Estimated by a model fitted to DFT

cubic YSe (100)/tetragonal PrOBr (001) junction by ML-predicted r2SCAN+rVV10 (remark: this method failed a lab check: work of separation) → work of separation per unit area 0.65 J/m²